Estimates for ideal, clean interfaces

## cubic SrHg(111) deposited on WC-type MoP(0001)
ML-estimated r2SCAN+rVV10 results
work of separation: 2.45 J/m2

## P63/mmc PdTe(10-10) on Fm-3m PbSe(100)
ML-estimated r2SCAN+rVV10 results
remark: this method failed a lab check: work of separation
work of separation: 0.42 J/m2

## P63/mmc V2AlC(0001) on P63/mmc Sm(0001)
ML-estimated r2SCAN+rVV10 results
work of separation: 3.54 J/m2

## hexagonal Zr5Si3(10-10) deposited on cubic Fe(100)
ML-estimated r2SCAN+rVV10 results
work of separation: 3.64 J/m2

## tetragonal Zr5Te4(110) deposited on tetragonal CoPt(100)
ML-estimated r2SCAN+rVV10 results
work of separation: 2.51 J/m2

## fcc Pt(111) deposited on fcc Au(100)
ML-estimated r2SCAN+rVV10 results
work of separation: 3.16 J/m2

## cubic Cu3NbSe4(100) deposited on pyrochlore La2Sn2O7(100)
ML-estimated r2SCAN+rVV10 results
work of separation: 1.18 J/m2

## Fm-3m CaF2(111) on Pmc21 ScAlN2(010) [wurtzite (10-10)]
ML-estimated r2SCAN+rVV10 results
work of separation: 1.11 J/m2

## Pm-3n V3Sn(100) on I4/m Ta4N5(001)
ML-estimated r2SCAN+rVV10 results
work of separation: 3.22 J/m2

## rock-salt InTe(110) deposited on orthorhombic Ba3P4(100)
ML-estimated r2SCAN+rVV10 results
remark: this method failed a lab check: work of separation
work of separation: 0.95 J/m2

## I-42d CdSnAs2(110) on P63/mmc WS2(0001)
ML-estimated r2SCAN+rVV10 results
work of separation: 0.23 J/m2

## orthorhombic La2TiO5(100) deposited on fluorite-type HgF2(110)
ML-estimated r2SCAN+rVV10 results
work of separation: 2.19 J/m2

## trigonal SiTe2(0001) deposited on tetragonal FePt(100)
ML-estimated r2SCAN+rVV10 results
work of separation: 2.23 J/m2

## Cmcm SrSn(001) on Pnma YCuS2(100)
ML-estimated r2SCAN+rVV10 results
remark: this method failed a lab check: work of separation
work of separation: 0.67 J/m2

## orthorhombic La2TiO5(100) deposited on PuBr3-type DyCl3(001)
ML-estimated r2SCAN+rVV10 results
work of separation: 0.81 J/m2

## hexagonal WSe2(0001) deposited on cuprite Cu2O(110)
ML-estimated r2SCAN+rVV10 results
work of separation: 0.81 J/m2

## ZrSi2-type HfGe2(010) deposited on tetragonal Cu2ZnGeSe4(001)
ML-estimated r2SCAN+rVV10 results
remark: this method failed a lab check: work of separation
work of separation: 1.24 J/m2

## orthorhombic BaI2(100) deposited on anti-PbCl2-type Cs2S(100)
ML-estimated r2SCAN+rVV10 results
work of separation: 0.3 J/m2

## rock-salt TbAs(100) deposited on cubic YPd3(100)
ML-estimated r2SCAN+rVV10 results
work of separation: 2.75 J/m2

## monoclinic Ni3Sn4(001) deposited on C49 ZrSi2(021)
ML-estimated r2SCAN+rVV10 results
work of separation: 1.99 J/m2

## tetragonal TaO2(110) deposited on tetragonal SrO2(001)
ML-estimated r2SCAN+rVV10 results
remark: this method failed a lab check: work of separation
work of separation: 0.83 J/m2

## Bi(0001)/Sc2Si2O7(110)
ML-estimated r2SCAN+rVV10 results
remark: this method failed a lab check: a work of adhesion's change between two substrates
work of separation: 0.27 J/m2

## tetragonal MoO2(001) deposited on trigonal La2O2S(0001)
ML-estimated r2SCAN+rVV10 results
remark: this method failed a lab check: work of separation
work of separation: 1.28 J/m2

## Fm-3m HoS(100) on I4/mmm Gd2BiO2(001)
ML-estimated r2SCAN+rVV10 results
work of separation: 2.06 J/m2

## orthorhombic Bi2TeO6(110) deposited on monoclinic La2Si2O7(001)
ML-estimated r2SCAN+rVV10 results
work of separation: 1.83 J/m2

## R-3m ScAlCO(01-12) on C2/m HgCdO2(11-1)
ML-estimated r2SCAN+rVV10 results
work of separation: 1.74 J/m2

## tetragonal Fe2B(001) deposited on cubic ZrC(100)
ML-estimated r2SCAN+rVV10 results
work of separation: 3.33 J/m2

## Fd-3m ScNi2(110) on Pbcn MgNb2O6(010)
ML-estimated r2SCAN+rVV10 results
remark: this method failed a lab check: work of separation
work of separation: 2.1 J/m2

## rhombohedral Ba3Nb2O8(0001) deposited on layered LiNbO2(0001)
ML-estimated r2SCAN+rVV10 results
work of separation: 1.52 J/m2

## Pd(111)/Ti-terminated Ti2GaC(0001)
ML-estimated r2SCAN+rVV10 results
remark: this method has passed no lab check, and failed one on pairs that react
work of separation: 5.54 J/m2

## B27-TiB(001) deposited on β-WP2(021)
ML-estimated r2SCAN+rVV10 results
work of separation: 3.59 J/m2

## hexagonal Ta5N6(10-10) deposited on C15 YNi2(110)
ML-estimated r2SCAN+rVV10 results
work of separation: 3.83 J/m2